Estimates for ideal, clean interfaces

film of PdCoO2(0001) on MnS(100) / ML-predicted r2SCAN+rVV10 (remark: this method failed a lab check: work of separation) / work of separation 2.65 J m-2
Re(0001) on top of Ti-terminated 211 MAX-structured Ti2AlN(0001) / ML-predicted r2SCAN+rVV10 (remark: this method has passed no lab check, and failed one on pairs that react) / work of separation 5.55 J m-2
film of WSi2(110) on NbC(100) / ML-predicted r2SCAN+rVV10 / work of separation 2.5 J m-2
F-43m CuCl(110) on Ama2 Sr2SnS4(100) / ML-predicted r2SCAN+rVV10 / work of separation 0.6 J m-2
film of MoGe2(101) on RbI(100) / ML-predicted r2SCAN+rVV10 (remark: this method failed a lab check: work of separation) / work of separation 0.63 J m-2
film of Nb3B4(001) on RbHoSe2(10-11) / ML-predicted r2SCAN+rVV10 (remark: this method failed a lab check: work of separation) / work of separation 1.27 J m-2
Pnnm RuSb2(010) on P63mc InN(11-20) / ML-predicted r2SCAN+rVV10 / work of separation 1.29 J m-2
film of ZrPtGe(001) on Ti5Si4(100) / ML-predicted r2SCAN+rVV10 / work of separation 3.71 J m-2
Ni(111) on LiYF4(101) (scheelite structure) / ML-predicted r2SCAN+rVV10 (remark: this method failed a lab check: a work of adhesion's change between two substrates) / work of separation 0.54 J m-2
film of Ti3SiC2(0001) on BaAl2Te4(100) / ML-predicted r2SCAN+rVV10 (remark: this method failed a lab check: work of separation) / work of separation 2.19 J m-2
film of V(100) on LuRh2(111) / ML-predicted r2SCAN+rVV10 / work of separation 5.12 J m-2
film of CoPt(001) on LaMg(110) / ML-predicted r2SCAN+rVV10 / work of separation 3.79 J m-2
film of As(0001) on Ru(0001) / ML-predicted r2SCAN+rVV10 / work of separation 2.12 J m-2
film of HfSi(001) on Pd3Te2(021) / ML-predicted r2SCAN+rVV10 / work of separation 2.55 J m-2
P63/mmc WB2(0001) on P6/mmm VB2(10-11) / ML-predicted r2SCAN+rVV10 / work of separation 5.3 J m-2
film of TiSi2(010) (Fddd) on Mo5Ge3(110) / ML-predicted r2SCAN+rVV10 / work of separation 3.47 J m-2